Surrogate-model predictions for real and hypothetical materials (not calculations).

Q: What does ML-HSE06+SOC give for the Hg₀.₅Zn₀.₅S/Al₀.₃₇₅In₀.₆₂₅As heterojunction, pseudomorphic on AlAs₀.₈₇₅Sb₀.₁₂₅(001) (remark: this method failed a lab check)?
A: The hole barrier from the first layer into the second is -0.90 eV.

Task: estimate the ML-HSE06+SOC result for the Si/In₀.₁₈₇₅Al₀.₆₈₇₅Ga₀.₁₂₅P heterojunction, pseudomorphic on Si₀.₂₅Ge₀.₇₅(110) (remark: this method failed a lab check).
Answer: hole barrier from the first layer into the second 0.63 eV

Q: What does ML-HSE06+SOC give for the Mg₀.₄₃₇₅Cd₀.₅₆₂₅Te/CdS₀.₁₈₇₅Se₀.₃₁₂₅Te₀.₅ heterojunction, pseudomorphic on CdTe(001) (remark: this method failed a lab check)?
A: The hole barrier from the first layer into the second is -0.10 eV.

Q: What does ML-HSE06+SOC give for In0.625Ga0.375As0.0625P0.9375/Al0.25Ga0.75As0.75Sb0.25 on GaAs(001) (remark: this method failed a lab check)?
A: The hole barrier from the first layer into the second is -0.63 eV.

Q: What does ML-HSE06+SOC give for the Ga₀.₂₅In₀.₇₅As/AlSb₀.₉₃₇₅As₀.₀₆₂₅ heterojunction, pseudomorphic on AlSb(110) (remark: this method failed a lab check)?
A: The hole barrier from the first layer into the second is -0.04 eV.

Q: What does ML-HSE06+SOC give for the In₀.₄₃₇₅Al₀.₂₅Ga₀.₃₁₂₅As₀.₃₇₅P₀.₆₂₅/In₀.₁₂₅Al₀.₅₆₂₅Ga₀.₃₁₂₅P heterojunction, pseudomorphic on GaAs(001) (remark: this method failed a lab check)?
A: The hole barrier from the first layer into the second is 0.30 eV.

Q: What does ML-HSE06+SOC give for AlP/In0.375Al0.3125Ga0.3125P on InP(110) (remark: this method failed a lab check)?
A: The hole barrier from the first layer into the second is -0.24 eV.

Q: What does ML-HSE06+SOC give for the AlSb₀.₀₆₂₅As₀.₉₃₇₅/GaAs heterojunction, pseudomorphic on AlAs(001) (remark: this method failed a lab check)?
A: The hole barrier from the first layer into the second is -0.44 eV.

Task: estimate the ML-HSE06+SOC result for the AlAs/Ga₀.₆₂₅In₀.₃₇₅P heterojunction, pseudomorphic on GaAs(001) (remark: this method failed a lab check).
Answer: hole barrier from the first layer into the second -0.12 eV

Task: estimate the ML-HSE06+SOC result for In0.625Al0.375As/GaP0.25Sb0.75 on InP(001) (remark: this method failed a lab check).
Answer: hole barrier from the first layer into the second -0.71 eV

Task: estimate the ML-HSE06+SOC result for the GaSb₀.₄₃₇₅As₀.₅₆₂₅/In₀.₄₃₇₅Ga₀.₅₆₂₅As₀.₇₅P₀.₂₅ heterojunction, pseudomorphic on InP(110) (remark: this method failed a lab check).
Answer: hole barrier from the first layer into the second 0.40 eV

Task: estimate the ML-HSE06+SOC result for the Ga₀.₈₇₅In₀.₁₂₅As/GaSb₀.₄₃₇₅P₀.₅₆₂₅ heterojunction, pseudomorphic on In₀.₁₂₅Al₀.₈₇₅As(110) (remark: this method failed a lab check).
Answer: hole barrier from the first layer into the second -0.21 eV